## Rh5SnSi [P4/mmm], (100)-oriented surface
ML-r2SCAN meta-GGA results
work function: 4.53 eV

## double-layer SrI2
ML-r2SCAN+rVV10 results
remark: this method failed a lab check
work of separation: 0.180 J/m²